Approximate values from a learned model.

When the V_W^× defect in OsW6NbCu2 [P4/mmm] (W-rich regime) is calculated with ML-r²SCAN, the formation energy is 2.6 eV.

We ran ML-r²SCAN on Zr in Co at 500 K and found that its free energy of segregation to grain boundaries is -1.0 eV.

We ran ML-r²SCAN and r²SCAN+rVV10 on CaTi2F10 [C2/c] and found that its electronic permittivity is 2.3.

When a Pd5Fe2Ge(114) slab [I4/mmm] is calculated with ML-RPBE, the adsorption energy of OH by RPBE is -0.2 eV.